Approximate values: calculated results with some random noise added.

Note that the approximate r²SCAN energy barrier for three-dimensional migration for C-vacancy-assisted migration of C-site Te in diamond-cubic C (q = 0) (remark: r2SCAN's barrier changed by -0.51 eV from the smaller supercell to the larger, so it may not be converged in the cell's size) is about 11.16 eV.
According to approximate r²SCAN+rVV10, the W_sep for Pd(001) in contact with α-cristobalite-type SiO2(101) (remark: this method failed a lab check: a work of adhesion's change between two substrates) equals 0.62 J/m².
Going by approximate HSE06, the energy barrier for three-dimensional migration for interstitial Al (Al_i) diffusion in zinc telluride (ZnTe) (q = +3) (remark: In r2SCAN a form with the displaced host atom further from the guest, or the host further rearranged, lies up to 0.5 eV below the lowest compact form) should be 1.26 eV.
When Sc in place of Al, Ga or In at the interface of In0.5Al0.5As on In0.5Ga0.5As(001) (1.44×10¹⁴ per cm²) is treated with approximate r²SCAN, the site energy w.r.t. the main interface site (substituting for Ga, 4th In0.5Ga0.5As atomic layer) is about 0.1 eV.
In the case of a GaAs/Al0.3125Ga0.6875As0.8125P0.1875 heterostructure on GaAs(110), the valence band offset ΔEv (positive if lower in Al0.3125Ga0.6875As0.8125P0.1875) from approximate HSE06 with spin–orbit coupling is 0.24 eV.
The predicted E_seg (relative to bulk GaAs) for substitutional C on the As site at the Al0.5Ga0.5As/GaAs(001) interface (0.78 x 10^14 cm^-2), using approximate r²SCAN, is -0.22 eV.
In approximate HSE06, the trap level Et − Ev (−1/+1) associated with a Nb substitutional on Zr adjacent to a Ca substitutional on Zr in m-ZrO2 (remark: the host may rearrange around Ca_Zr–Nb_Zr(+1)) is about 1.07 eV.
If approximate HSE06 is used for a Si-on-N antisite defect adjacent to a Hf substitutional on Si in beta-Si3N4 (P6_3/m, No. 176) (remark: Hf_Si–Si_N(+3) may not be converged), the resulting trap depth Ec − Et (+1/+3) is 3.7 eV.
For Sb in place of N at the interface of AlN on GaN(0001) (2.85×10¹⁴ per cm²), approximate r²SCAN gives the energy for N-site substitution in the GaN interior with respect to the main interfacial site as 0.00 eV.
For the pairing energy for neutral pair from neutral constituents (positive if bound) of a N interstitial adjacent to a H interstitial in Si, approximate HSE06 yields about 2.45 eV.
With approximate r²SCAN, the lowest total energy found for defects 4.67 Å apart minus that of the nearest pair in the +2 charge state for F on O's site next to F on O's site in HfZrO4 (Pc, an ordered alloy) is about 0.09 eV.
Applied to Sn on Ga's site next to Zn on Ga's site in beta-Ga2O3 (C2/m), approximate HSE06 gives the pairing energy for Sn_Ga^+1 + Zn_Ga^-1 ⇌ (Sn_Ga–Zn_Ga)^0 (positive if bound) as about 0.7 eV.
Density functional theory with approximate r²SCAN+rVV10 with HSE06 band edges puts the conduction band offset ΔEc (positive if lower in WS2) for MoxW1−xTe2 (x = 0.5)/WS2 bilayer at about 0.32 eV.
Q: What is the approximate HSE06 pairing energy for Fermi energy at mid-gap (positive if bound) for an O substitutional on C adjacent to a B substitutional on C in 3C-SiC (F-43m, No. 216)? A: about 1.02 eV.
Checked the approximate HSE06 pairing energy for Cl_O^+1 + Sr_Zr^-2 ⇌ (Cl_O–Sr_Zr)^-1 (positive if bound) for a Sr substitutional on Zr adjacent to a Cl substitutional on O in monoclinic ZrO2 (P2_1/c, No. 14) and got 1.55 eV.
In approximate r²SCAN+rVV10 with HSE06 band edges, the conduction band offset ΔEc (positive if lower in PtSe2) associated with PtS2/PtSe2 bilayer is about 0.44 eV.
